Estimates, from a fitted model

Columns: ML-estimated thermal conductivity κ [W/(cm K)]; ML-estimated bulk modulus [GPa]; ML-estimated heat of formation [eV/atom]; ML-estimated Debye temperature [K]; ML-estimated α_L [10⁻⁶ K⁻¹]
cubic B1 Fe2 V1 (Fm-3m, No. 225): 0.37 257 -0.38 692 8.0
SrNd2CuO5: 0.023 129 -3.0 397 10.4
Bi1 Na1 O1 Se1: 0.009 49.1 -1.1 213 21.1
Ca1 Ge2 Mg1 O6: 0.054 107 -2.6 519 9.0
Cl6 Sn1 Zn1: 0.011 14.8 -1.2 183 27.4
Mn1 Nb1 Te3: 0.018 37.4 -0.54 166 13.1
Bi2 S2 Sb1: 0.008 42.3 -0.27 176 14.5
La2 O9 P4 Pb2 S4: 0.013 56 -2.2 275 12.0